Estimated by a model fitted to DFT

When Ti replacing a Zn atom paired with an extra, interstitial O atom in wurtzite ZnO [P63mc] is calculated with surrogate HSE06, the binding energy for Ti_Zn(+1) + O_i(0) → Ti_Zn–O_i(+1) is 0.52 eV.
When the Al_Ga-N_i complex in zinc-blende GaP is calculated with estimated HSE06, the Fermi-level-dependent binding energy at the valence band's top is 0.34 eV.
When the nearest-neighbour pair of substitutional Mg on the Cd site and interstitial O in zinc-blende CdTe [F-43m] is calculated with ML-predicted HSE06, the binding energy (positive if they attract) (Fermi level at mid-gap) is 0.3 eV.
We ran surrogate HSE06 on one Ta atom in place of a host Sr atom next to a single Al atom replacing Sr in tetragonal SrTiO3 and found that its binding energy (positive if they attract) (Al_Sr(+1) + Ta_Sr(+2) → Al_Sr–Ta_Sr(+3)) is 0.05 eV.
We ran ML-predicted HSE06 on In on Al's site next to W on Al's site in wurtzite AlN and found that its binding energy with pair and constituents neutral is 0.06 eV.
We ran ML-HSE06 on a Zr_Si substitution beside substitutional nitrogen on the oxygen sublattice in hafnon (HfSiO4) and found that its binding energy for N_O(0) + Zr_Si(0) → N_O–Zr_Si(0) is 0.07 eV.
When the O_Ge-Be_i pair in zinc-blende SiGe [F-43m] (an ordered alloy) is calculated with surrogate HSE06, the binding energy when E_F lies at the valence band's top is 0.66 eV.
When a complex of Al at a Hf site and a Co interstitial in monoclinic HfO2 is calculated with ML-predicted HSE06, the fixed-charge binding energy (q = +2) is 1.85 eV.
We ran ML-HSE06 on the 1NN complex of Re on the Mo sublattice with interstitial Be in 2H-MoS2 and found that its binding energy with the Fermi level at the conduction band's bottom is 0.24 eV.
We ran surrogate HSE06 on Ti substituting for Be as a nearest neighbour of one Mo atom in place of a host Be atom in bromellite (BeO) and found that its binding energy (positive if they attract) (Mo_Be(-1) + Ti_Be(0) → Mo_Be–Ti_Be(-1)) is 1.52 eV.
We ran ML-predicted HSE06 on the Na interstitial as a nearest neighbour of substitutional C on the O site in cubic Y2O3 [Ia-3] and found that its binding energy for C_O(+2) + Na_i(+1) → C_O–Na_i(+3) is -0.27 eV.
When the first-neighbour pair formed by Mg substituting for Ge and F substituting for O in rutile GeO2 [P42/mnm] is calculated with ML-predicted HSE06, the binding energy (positive if they attract) (F_O(+1) + Mg_Ge(-2) → F_O–Mg_Ge(-1)) is 1.43 eV.
When the Si_Al-Sn_Al complex in corundum (Al2O3) is calculated with ML-HSE06, the binding energy (positive if they attract) (between neutral defects) is 2.65 eV.
When the In-on-Zn substitution directly beside substitutional Y on the Zn site in ZnTe [F-43m] is calculated with ML-estimated HSE06, the pair binding energy (In_Zn(+1) + Y_Zn(-1) → In_Zn–Y_Zn(0)) is 0.39 eV.
We ran estimated HSE06 on the Fe_Si-Nb_Si pair in low quartz (SiO2) and found that its binding energy (positive if they attract) (between neutral defects) is 3.63 eV.
We ran estimated HSE06 on the C_O-Na_Zr complex in monoclinic ZrO2 and found that its binding energy (positive if they attract) (C_O(+6) + Na_Zr(-3) → C_O–Na_Zr(+3)) is 4.13 eV.